This document contains no calculations or measurements, only machine-learned estimates of what each named method would give. Some random noise has been added.

Question: For Cd on Ge's site next to Mg on Ge's site in zinc-blende SiGe (F-43m, an ordered alloy), what is the binding energy (positive if they attract) (between neutral defects) in estimated HSE? Answer: about 0.7 eV.
Next is interstitial Hf paired with Fe replacing Ge (Hf_i–Fe_Ge) in zinc-blende SiGe (chemically ordered alloy), where estimated HSE puts the E_bind for neutral defects (energy cost of separating the pair) at about 2.2 eV.
Property: relaxed separation work; system: an interface holding a sheet density of 1.3e15 boron atoms per cm² between Sn(100) and rock salt-type VC(001) (remark: not checked against measurements); estimated r²SCAN value: 0.8 J/m^2.
Checked the estimated r2SCAN+rVV10 work of adhesion (energy per area to part the interface into relaxed surfaces, leaving the impurity where the energy is lower) for a layer of Ag(001) on a substrate of ZrO2(101) (tetragonal zirconia type) with titanium at a coverage of 1/4 ML sandwiched between them (remark: this method failed a lab check: a work of adhesion's change between two substrates) and got about 1.38 J/m^2.
